Estimated by a model fitted to DFT

ML-estimated HSE06 gives substitutional tantalum on the boron sublattice beside sodium substituting for boron in zinc-blende BAs a binding energy (positive if they attract) (Na_B(0) + Ta_B(+2) → Na_B–Ta_B(+2)) of 0.7 eV.

estimated HSE06 predicts that Li at a site normally held by Al with one Li atom in place of a host Al atom as its nearest neighbour in α-Al2O3 has an energy released by the reaction Li_Al(+1) + Li_Al(+1) → Li_Al–Li_Al(+2) of 0.8 eV.

surrogate HSE06 gives an interstitial Na atom directly beside As on the C sublattice in diamond a complex binding energy, As_C(0) + Na_i(+1) + e⁻ → As_C–Na_i(0) of 1.62 eV.

ML-estimated HSE06 predicts that iron replacing a hafnium atom beside carbon on the oxygen site in HfZrO4 (Pc) (an ordered alloy) has a fixed-charge binding energy (q = 0) of 2.11 eV.

ML-HSE06 gives Be on Zn's site next to interstitial O in zinc-blende ZnS a binding energy of the pair in charge state 0 of 0.53 eV.

ML-HSE06 predicts that a N atom occupying a Ge site beside Ag in place of one Ge atom in germanium has a binding energy at E_F = the conduction band's bottom of 1.07 eV.

surrogate HSE06 gives an extra, interstitial Mn atom beside Sb substituting for Si in diamond cubic Si (Fd-3m) a binding energy (positive if they attract) (Sb_Si(+1) + Mn_i(0) + e⁻ → Sb_Si–Mn_i(0)) of 0.2 eV.

ML-estimated HSE06 predicts that substitutional Sc on the Ge site adjacent to substitutional Sb on the Ge site in rutile GeO2 has a fixed-charge binding energy (q = 0) of 0.48 eV.